Estimated by a model fitted to DFT

Within ML-estimated HSE06, the (V_O + Ni_Hf) complex in monoclinic HfO2 in P2_1/c is found to have a pair binding energy (> 0 is attractive) for neutral defects of 6.39 eV.

The (V_O + In_Hf) complex in HfO4Zr in Pc (long-range-ordered alloy) was studied in ML-HSE06 (remark: shallow levels aren't counted), where its trap level Et − Ev (−/2−) equals 5.18 eV.